{"formula": "IrRuGePt", "sg": "Pmmm", "xc": "ML-r²SCAN", "estimated band gap with SOC [eV]": 0.00}